ML estimates for real and hypothetical materials (not first-principles results).

Crystal  Method  Remark  ε_s
glassy HfO2-Y2O3-TiO2 (molar ratio 58.9:22.7:18.4)  ML-DFT (r2SCAN)  a learned potential made the glass  20